# Approximate values from a learned model for real and hypothetical materials (not first-principles results)

[ML-r2SCAN+rVV10] Sr2Ca2Sn3O10 (Cmce): volume = 13.3 A^3/atom
[ML-r2SCAN+rVV10] CaYAgSe3 (Cmcm): VB1–VB2 splitting = 0.019 eV
[ML-r2SCAN] Nb2Mn3Ru (P63/mmc): lowest Drude plasma frequency = 1.55 eV
[ML-r2SCAN] Ba6Be3MoAs3N10 (C2/m): rate of change of the band gap with pressure = -4 meV/GPa
[ML-r2SCAN shifted to the HSE06 gap + spin-orbit coupling] KAg2BiH6 (R3): threshold energy for direct absorption of 10 per micrometer = 2.89 eV
[ML-r2SCAN+rVV10 and r2SCAN] BInSb2 (P-4m2): average longitudinal optical (LO) phonon energy = 28.0 meV
[ML-r2SCAN] NiAu2Zn3 (P4/mmm): bare intraband plasma frequency ħω_p = 7.72 eV
[ML-r2SCAN] ordered Na0.25Li0.75F (Pm-3m): m*_DOS (electrons) = 0.67 m_0
[ML-r2SCAN] Sr3AlGa3B2O12 (Cmc21): vibrational free energy F_vib at T = 100 K = 79.3 meV/atom
[ML-r2SCAN+rVV10] P212121 Ag2GeO3(001) on Pa-3 MgSe2(110): potential step due to the interface dipole = 0.41 eV
[ML-r2SCAN with HSE06 band edges] TiGa3 contact on GaAs(001) (remark: this method failed a lab check): φBp = 0.70 eV
[ML-r2SCAN] SrCu2(TeO3)2Cl2 (P21): ω_max = 771 1/cm
[ML-r2SCAN] MnPd6Cu5 (Cmmm): small-sphere absorption in water over the 700–1350 nm range = 4.72 μm²/μm³
[ML-r2SCAN+rVV10] NaHoSe2 (R-3m): volumetric mass density = 5.83 g/cm³
[ML-r2SCAN] ZnTa2O6 (R3): ω_max = 928 1/cm
[ML-r2SCAN] Sr8La12Mn15Fe5 (Cm): spin polarization of the density of states at the Fermi level = -3 %